Estimates for ideal, clean interfaces

We ran ML-r²SCAN+rVV10 on P4/mmm TiAl(110) on Pm-3m Pd3Sn(100) and found that its interfacial work of separation is 4.95 J m⁻².
When β-WP2(010) on a bcc Nb(100) substrate is calculated with ML-r²SCAN+rVV10, the interfacial work of separation is 4.78 J m⁻².
When ZrSi2-type HfGe2(010) on a hexagonal Nb2AlC(0001) substrate is calculated with ML-r²SCAN+rVV10, the interfacial work of separation is 4.56 J m⁻².
We ran ML-r²SCAN+rVV10 on ZrSi2-type HfGe2(001) on a B2 PrMg(110) substrate and found that its interfacial work of separation is 2.24 J m⁻².
When Sb(0001) on WC-ended W2C(110) (ζ-Fe2N structure) is calculated with ML-r²SCAN+rVV10 (remark: this method has passed no lab check, and failed one on pairs that react), the interfacial work of separation is 2.09 J m⁻².
We ran ML-r²SCAN+rVV10 on P63/mmc Zr3Al3C5(0001) on Fm-3m Co2FeAl(111) and found that its interfacial work of separation is 3.19 J m⁻².
When P63/mmc Nb4AlC3(0001) on Fd-3m C(111) is calculated with ML-r²SCAN+rVV10 (remark: this method failed a lab check: work of separation), the interfacial work of separation is 6.36 J m⁻².
We ran ML-r²SCAN+rVV10 on the InTaO4(010)–Al(001) interface (remark: this method failed a lab check: a work of adhesion's change between two substrates) and found that its interfacial work of separation is 1.68 J m⁻².
We ran ML-r²SCAN+rVV10 on tetragonal GeO2(100) on a tetragonal Bi2O2Te(101) substrate and found that its interfacial work of separation is 0.47 J m⁻².
When Pmmn Cu3Al(001) on P-6m2 MoP(10-11) is calculated with ML-r²SCAN+rVV10, the interfacial work of separation is 3.63 J m⁻².
When Pm-3m TiRu(100) on P21/m TaSe3(10-1) is calculated with ML-r²SCAN+rVV10, the interfacial work of separation is 2.84 J m⁻².
We ran ML-r²SCAN+rVV10 on fluorite-type NiSi2(111) on a trigonal BaMg2As2(0001) substrate (remark: this method failed a lab check: work of separation) and found that its interfacial work of separation is 0.96 J m⁻².
When C2/m TiO(20-1) on Pnnm OsAs2(101) is calculated with ML-r²SCAN+rVV10 (remark: this method failed a lab check: work of separation), the interfacial work of separation is 2.68 J m⁻².
We ran ML-r²SCAN+rVV10 on Pm-3m YAg(100) on Fm-3m HfC(100) and found that its interfacial work of separation is 2.45 J m⁻².
When cubic ThN(100) on a hexagonal MnAs(10-10) substrate is calculated with ML-r²SCAN+rVV10, the interfacial work of separation is 1.67 J m⁻².
We ran ML-r²SCAN+rVV10 on cubic KCl(100) on a monoclinic Ga2S3(010) substrate and found that its interfacial work of separation is 0.23 J m⁻².
When rhombohedral Pt2Te3(0001) on a hexagonal Zr5Ge3(0001) substrate is calculated with ML-r²SCAN+rVV10, the interfacial work of separation is 1.93 J m⁻².
When I4/mmm In(001) on R-3m Bi(01-15) is calculated with ML-r²SCAN+rVV10, the interfacial work of separation is 0.7 J m⁻².
We ran ML-r²SCAN+rVV10 on Pnma ZrGe(001) on P21/m ZrTe3(001) and found that its interfacial work of separation is 0.96 J m⁻².
When tetragonal WSi2(110) on a cubic AlP(100) substrate is calculated with ML-r²SCAN+rVV10 (remark: this method failed a lab check: work of separation), the interfacial work of separation is 2.01 J m⁻².
When Pm-3m YMg(110) on Pbcn Mo2C(010) is calculated with ML-r²SCAN+rVV10, the interfacial work of separation is 3.61 J m⁻².
When hexagonal Sc2O2S(0001) on a β-PbF2(111) substrate is calculated with ML-r²SCAN+rVV10, the interfacial work of separation is 0.7 J m⁻².
When tetragonal Ir3Si(101) on an orthorhombic BaI2(001) substrate is calculated with ML-r²SCAN+rVV10 (remark: this method failed a lab check: work of separation), the interfacial work of separation is 0.93 J m⁻².
When cubic LaRu2(100) on a cubic Laves phase PrPt2(110) substrate is calculated with ML-r²SCAN+rVV10, the interfacial work of separation is 3.61 J m⁻².